# Approximate values from a learned model for possibly hypothetical materials

We ran ML-r²SCAN on PbO_x-inserted amorphous SiO2/HfO2 (remark: a learned potential made the glass; this method failed a lab check; the HfO2 is largely crystalline) and found that its Vth change is -0.914 V.

We ran ML-r²SCAN on an amorphous SiO2/HfO2 stack with an oxide layer whose cations are 75% lanthanum and 25% sodium (remark: a learned potential made the glass; this method failed a lab check; the HfO2 is largely crystalline) and found that its Vth change is -0.969 V.

When an amorphous SiO2/HfO2 stack with a layer of polonium oxide at a cation areal density of 3.6×10¹⁴ cm⁻² is calculated with ML-r²SCAN (remark: a learned potential made the glass; this method failed a lab check; the HfO2 is largely crystalline), the Vth change is -0.844 V.

When an amorphous SiO2/HfO2 stack with an oxide layer whose cations are 50% lutetium and 50% tantalum is calculated with ML-r²SCAN (remark: a learned potential made the glass; this method failed a lab check; the HfO2 is largely crystalline), the Vth change is -0.075 V.

We ran ML-r²SCAN on an amorphous SiO2/HfO2 stack with a layer of thulium oxide at a cation areal density of 3.6×10¹⁴ cm⁻² (remark: a learned potential made the glass; this method failed a lab check; the HfO2 is largely crystalline) and found that its Vth change is -0.244 V.

We ran ML-r²SCAN on an amorphous SiO2/HfO2 stack with an oxide layer whose cations are 75% holmium and 25% barium (remark: a learned potential made the glass; this method failed a lab check; the HfO2 is largely crystalline) and found that its Vth change is -0.663 V.

We ran ML-r²SCAN on an amorphous SiO2/HfO2 stack with a layer of rubidium oxide at a cation areal density of 10.9×10¹⁴ cm⁻² (remark: a learned potential made the glass; this method failed a lab check; the HfO2 is largely crystalline) and found that its Vth change is -2.192 V.

We ran ML-r²SCAN on an amorphous SiO2/HfO2 stack with a layer of neodymium oxide at a cation areal density of 3.6×10¹⁴ cm⁻² (remark: a learned potential made the glass; this method failed a lab check; the HfO2 is largely crystalline) and found that its Vth change is -0.574 V.

When an amorphous SiO2/HfO2 stack with an oxide layer whose cations are 50% mercury and 50% molybdenum is calculated with ML-r²SCAN (remark: a learned potential made the glass; this method failed a lab check; the HfO2 is largely crystalline), the Vth change is -0.660 V.

We ran ML-r²SCAN on an amorphous SiO2/HfO2 stack with an oxide layer whose cations are 75% phosphorus and 25% thulium (remark: a learned potential made the glass; this method failed a lab check; the HfO2 is largely crystalline) and found that its Vth change is -0.380 V.

We ran ML-r²SCAN on an amorphous SiO2/HfO2 stack with an oxide layer whose cations are 75% promethium and 25% gallium (remark: a learned potential made the glass; this method failed a lab check; the HfO2 is largely crystalline) and found that its Vth change is -0.436 V.

When an amorphous SiO2/HfO2 stack with an oxide layer whose cations are 75% vanadium and 25% lutetium is calculated with ML-r²SCAN (remark: a learned potential made the glass; this method failed a lab check; the HfO2 is largely crystalline), the Vth change is -0.147 V.